{"formula": "Hf-Y-In compound Hf4YIn3", "sg": "P4/mmm, #123", "xc": "ML-DFT-r2SCAN", "mean interband ε2 from 800 to 2500 nm": 35}
{"formula": "Hf-La-Zn compound HfLa4Zn2", "sg": "R-3m, #166", "xc": "ML-DFT-r2SCAN", "mean interband ε2 from 800 to 2500 nm": 47}